Surrogate-model predictions

ML-estimated r2SCAN gives interstitial Ni [+4] in SrTiO3 in I4/mcm (tetragonal) a migration enthalpy of 2.34 eV. ML-r2SCAN predicts that Sr hopping via vacancies in Al2O3 in C2/m (θ-phase, on Al's site, paired with a vacancy of Al, charge -4) has a long-range migration barrier of 2.99 eV. surrogate r2SCAN predicts that interstitially diffusing Ga [+1] in TiO2 in I41/amd (anatase) has a hopping barrier for long-range diffusion of 0.91 eV. ML-HSE06 predicts that interstitial Co carrying total charge 0 in GeO2 in P3121 (α-quartz) has a migration energy of 0.37 eV.